monoclinic Gd$_{7}$Ni$_{2}$C$_{15}$ (space group No. 8), (010) surface by ML-RPBE → RPBE adsorption energy of N -0.55 eV
hexagonal Ta$_{2}$Mn$_{3}$Ge (space group No. 194), (10$\bar{1}$0) surface by ML-r²SCAN → DFT-r2SCAN adsorption energy of atomic fluorine -2.07 eV
La2GeSi (space group C2/m), (001) surface by ML-RPBE → RPBE adsorption energy of S -2.47 eV
commensurate CDW 1T-TaS$_{2}$ (space group No. 147), (10$\bar{1}$1) surface by ML-r²SCAN → NH$_{2}$ adsorption energy (r2SCAN) -0.35 eV
orthorhombic Ca$_{3}$Ir$_{4}$Ge$_{4}$ (space group No. 71), (107) surface by ML-RPBE → RPBE adsorption energy of C 2.12 eV
tetragonal BeSiB$_{2}$ (space group No. 141), (100) surface by an ML model of the study of adsorption in HSE06+D4 (starting from r2SCAN's structures) → HSE06-D4 E$_{ad}$ of S -2.11 eV
orthorhombic LuMnB$_{4}$ (space group No. 51), (001) surface by an ML model of the study of adsorption in HSE06 (starting from r2SCAN+rVV10's structures) → HSE06-calculated oxygen adsorption energy ΔE_O -2.09 eV
orthorhombic TiTa$_{2}$C (space group No. 65), (100) surface by ML-r²SCAN → DFT-r2SCAN adsorption energy of atomic fluorine -2.59 eV
monoclinic CaMoO$_{4}$ (space group No. 12), (110) surface by an ML model of the study of adsorption in HSE06+D4 (starting from r2SCAN's structures) → HSE06-D4 adsorption energy of CO -0.36 eV
BeMgFeMn2VO8 (space group P-1), (001) surface by ML-RPBE → adsorption energy of CO calculated with the RPBE functional -0.55 eV
tetragonal V$_{5}$Pd$_{4}$ (space group No. 139), (301) surface by ML-RPBE → RPBE adsorption energy of H -0.76 eV
Th4C3Bi (space group R-3m), (01-18) surface by an ML model of the study of adsorption in HSE06 (starting from r2SCAN's structures) → HSE06-calculated hydrogen adsorption energy ΔE_H -0.76 eV
tetragonal Mg$_{2}$Zn$_{17}$CuPt (space group No. 121), (001) surface by ML-RPBE → RPBE adsorption energy of H 0.11 eV
Au3SnAs2 (space group P21/m), (001) surface by an ML model of the study of adsorption in HSE06 (starting from r2SCAN+rVV10's structures) → HSE06-calculated carbon adsorption energy ΔE_C 4.33 eV
orthorhombic Rh$_{2}$ZnIn$_{5}$ (space group No. 58), (100) surface by an ML model of the study of adsorption in HSE06 (starting from r2SCAN's structures) → OH adsorption energy (HSE06) -0.17 eV
orthorhombic Gd$_{3}$InRhC$_{5}$ (space group No. 71), (112) surface by an ML model of the study of adsorption in HSE06 (starting from r2SCAN's structures) → HSE06-calculated hydrogen adsorption energy ΔE_H -0.89 eV
ZrCd4B8 (space group I4/mmm), (100) surface by an ML model of the study of adsorption in HSE06+D4 (starting from r2SCAN's structures) → HSE06-D4 E$_{ad}$ of O -0.77 eV
orthorhombic Hf$_{4}$ZnN$_{2}$ (space group No. 63), (001) surface by ML-r²SCAN → DFT-r2SCAN adsorption energy of atomic fluorine -3.20 eV
Ti3BiO (space group Pm-3m), (100) surface by ML-r²SCAN → DFT-r2SCAN adsorption energy of atomic fluorine -2.45 eV
TaRu6Al5 (space group Cmmm), (010) surface by ML-RPBE → adsorption energy of CO calculated with the RPBE functional -1.92 eV
cubic NiGaB (space group No. 216), (210) surface by ML-RPBE → RPBE adsorption energy of H -0.30 eV
orthorhombic Y$_{4}$SiBr$_{6}$ (space group No. 55), (100) surface by ML-r²SCAN → DFT-r2SCAN adsorption energy of atomic hydrogen -0.22 eV
tetragonal ScNb$_{2}$Al$_{4}$ (space group No. 139), (102) surface by ML-r²SCAN → H$_{2}$O adsorption energy (r2SCAN) -0.96 eV
TbCo2In (space group Pmma), (001) surface by ML-RPBE → RPBE adsorption energy of H -0.24 eV